Estimates for ideal, clean interfaces

Q: What does ML-estimated r²SCAN+rVV10 give for Pnma Sb2S3(100) on top of P21/m HfSe3(101)?
A: The work of separation is 0.41 J m⁻².

Task: estimate the ML-estimated r²SCAN+rVV10 result for C2/m NbTe2(20-1) on top of Fm-3m NiSi2(111).
Answer: work of separation 0.81 J m⁻²

Task: estimate the ML-estimated r²SCAN+rVV10 result for P63/mcm Mn5Ge3(10-10) on top of Cmcm NiB(010).
Answer: work of separation 2.41 J m⁻²

Task: estimate the ML-estimated r²SCAN+rVV10 result for Cmc21 K2Se3(010) on P42/nmc ZrO2(001).
Answer: work of separation 0.53 J m⁻²

Q: What does ML-estimated r²SCAN+rVV10 give for P42/mnm MgH2(100) on I-42d CuPN2(101)?
A: The work of separation is 1.67 J m⁻².

Task: estimate the ML-estimated r²SCAN+rVV10 result for C2/m Hf2Te(001) on top of P-3m1 CaMg2Bi2(10-11) (remark: this method failed a lab check: work of separation).
Answer: work of separation 0.68 J m⁻²

Q: What does ML-estimated r²SCAN+rVV10 give for I4/mcm CoSn2(100) on top of Fm-3m ZrN(100)?
A: The work of separation is 1.53 J m⁻².

Task: estimate the ML-estimated r²SCAN+rVV10 result for Pbcn V2C(010) on R-3m RbHoS2(0001) (remark: this method failed a lab check: work of separation).
Answer: work of separation 0.35 J m⁻²

Task: estimate the ML-estimated r²SCAN+rVV10 result for Fm-3m Ag(100) on top of P-3m1 Nd2O2Se(0001) (remark: this method failed a lab check: work of separation).
Answer: work of separation 0.84 J m⁻²

Q: What does ML-estimated r²SCAN+rVV10 give for P-6m2 MoC(11-20) on P-62m TaN(10-10)?
A: The work of separation is 6.81 J m⁻².

Q: What does ML-estimated r²SCAN+rVV10 give for Pd(111) on Pd2Si(10−11) (Fe2P structure) (remark: this method has passed no lab check, and failed one on pairs that react)?
A: The work of separation is 3.29 J m⁻².

Q: What does ML-estimated r²SCAN+rVV10 give for Pmc21 AlGaN2(010) [wurtzite (10-10)] on top of Pcca BiGaO3(001)?
A: The work of separation is 1.37 J m⁻².

Q: What does ML-estimated r²SCAN+rVV10 give for Pbcn Mo2C(101) on top of I-42d CdSnAs2(101) (remark: this method failed a lab check: work of separation)?
A: The work of separation is 2.64 J m⁻².

Task: estimate the ML-estimated r²SCAN+rVV10 result for P63/mmc Be(0001) on top of Fdd2 PdF4(110) (remark: this method failed a lab check: work of separation).
Answer: work of separation 5.38 J m⁻²

Task: estimate the ML-estimated r²SCAN+rVV10 result for Fm-3m CoSi2(110) on top of I-42d CuInS2(110) (remark: this method failed a lab check: work of separation).
Answer: work of separation 1.7 J m⁻²

Task: estimate the ML-estimated r²SCAN+rVV10 result for Fm-3m Pt(110) on top of P4/nmm BiOBr(001) (remark: this method failed a lab check: work of separation).
Answer: work of separation 0.75 J m⁻²

Task: estimate the ML-estimated r²SCAN+rVV10 result for Pm-3n W(110) on R-3c AlF3(01-12) (remark: this method failed a lab check: work of separation).
Answer: work of separation 0.75 J m⁻²

Q: What does ML-estimated r²SCAN+rVV10 give for Cmcm BaPdS2(010) on Pnma GeS(100)?
A: The work of separation is 0.46 J m⁻².

Q: What does ML-estimated r²SCAN+rVV10 give for P21/c BaO2H2(001) on R-3m NaLuS2(0001)?
A: The work of separation is 0.96 J m⁻².

Q: What does ML-estimated r²SCAN+rVV10 give for P-3m1 TiTe2(0001) on top of I4/mcm Pt3Ge(112)?
A: The work of separation is 1.18 J m⁻².

Task: estimate the ML-estimated r²SCAN+rVV10 result for P4/mmm CoPt(101) on top of P21212 Pd7Se4(010).
Answer: work of separation 2.53 J m⁻²

Task: estimate the ML-estimated r²SCAN+rVV10 result for Pm-3m Ba3SnO(111) on top of P4/mbm Hf3Ge2(110).
Answer: work of separation 2.19 J m⁻²

Task: estimate the ML-estimated r²SCAN+rVV10 result for Pm-3n Nb3Ge(111) on Fm-3m Na2Se(111) (remark: this method failed a lab check: work of separation).
Answer: work of separation 0.95 J m⁻²

Task: estimate the ML-estimated r²SCAN+rVV10 result for the Co(0001)/Nb2C(01−12) interface (remark: this method has passed no lab check, and failed one on pairs that react).
Answer: work of separation 3.6 J m⁻²